Estimates for ideal, clean interfaces

compound, method, remark, work of separation [J/m^2]
I4₁/a HfGeO₄(001)/Pa3̄ RuS₂(100), estimated r²SCAN+rVV10, -, 0.6
Pm3̄m YB₆(110)/Pbam Pb₃O₄(100), estimated r²SCAN+rVV10, this method failed a lab check: work of separation, 2.6
Pca2₁ PtGeSe(010)/F4̄3m TiPtGe(100), estimated r²SCAN+rVV10, -, 2.1